Learned estimates of DFT results (not calculations)

| Compound | Space group | Theory | Electronic part of the relative permittivity (εel) |
|---|---|---|---|
| UCs2I6 | P-31c, no. 163 | ML-DFT-HSE06 | 3.46 |
| TcSc3K3O8 | R-3m, no. 166 | ML-DFT-r2SCAN | 3.90 |
| ScAsO4 | I41/a | ML-DFT-r2SCAN | 4.20 |
| Co2SrF6 | P-1, no. 2 | ML-r²SCAN+U and HSE06 | 2.26 |